Surrogate-model predictions

Compound & Theory & Remark & Work of separation W$_{sep}$ [J/m2] \\
\hline
cubic NbRh$_{3}$ (100)/tetragonal TiGa$_{3}$ (001) & ML-predicted r2SCAN+rVV10 & - & 5.4 \\
rhombohedral NiS (11$\bar{2}$0)/cubic K$_{2}$O (111) & ML-predicted r2SCAN+rVV10 & this method failed a lab check: work of separation & 0.7 \\
tetragonal Rb$_{2}$HgO$_{2}$ (001)/rhombohedral CaPdF$_{6}$ (11$\bar{2}$0) & ML-predicted r2SCAN+rVV10 & - & 0.8 \\
C49-structured HfSi$_{2}$ (101)/Pd (111) interface & ML-predicted r2SCAN+rVV10 & this method has passed no lab check, and failed one on pairs that react & 4.2 \\
rhombohedral Ti$_{2}$O$_{3}$ (0001)/cubic VH$_{2}$ (111) & ML-predicted r2SCAN+rVV10 & - & 2.1 \\
Fd-3m CoAl2O4(111) on P63mc ZnO(0001)A & ML-predicted r2SCAN+rVV10 & - & 1.7 \\
C2/c Y2SiO5(20-1) on Cmcm InVO4(010) & ML-predicted r2SCAN+rVV10 & - & 1.2 \\
hexagonal Sc$_{5}$Ge$_{3}$ (0001)/trigonal BaMg$_{2}$As$_{2}$ (0001) & ML-predicted r2SCAN+rVV10 & this method failed a lab check: work of separation & 2.2 \\
W-ended CuAl2-structured W$_{2}$B (001)/Ir (001) interface & ML-predicted r2SCAN+rVV10 & this method has passed no lab check, and failed one on pairs that react & 7.1 \\
Fd-3m SrPd2(110) on Pnma Ir2Si(001) & ML-predicted r2SCAN+rVV10 & - & 3.3 \\
P63/mmc Ti2InN(0001) on Fdd2 Y3Ge5(011) & ML-predicted r2SCAN+rVV10 & - & 3.5 \\
hexagonal VB$_{2}$ (10$\bar{1}$2)/monoclinic HfS$_{3}$ (001) & ML-predicted r2SCAN+rVV10 & this method failed a lab check: work of separation & 1.9 \\
cubic BaSnO$_{3}$ (110)/orthorhombic BaMgF$_{4}$ (010) & ML-predicted r2SCAN+rVV10 & - & 1 \\
Sr-ended orthorhombic perovskite-structured SrHfO$_{3}$ (010)/Be (0001) interface & ML-predicted r2SCAN+rVV10 & this method failed a lab check: a work of adhesion's change between two substrates & 1 \\
orthorhombic TiB (001)/cubic BaZrO$_{3}$ (100) & ML-predicted r2SCAN+rVV10 & this method failed a lab check: work of separation & 3.3 \\
tetragonal Ta$_{2}$Ni (211)/rhombohedral KSmS$_{2}$ (10$\bar{1}$4) & ML-predicted r2SCAN+rVV10 & this method failed a lab check: work of separation & 1.8 \\